Approximate values from a learned model.

Formula, Symmetry, Functional, Unscreened plasma frequency [eV]
monoclinic La3GaAl3, "C2/m, No. 12", ML-r²SCAN, 1.87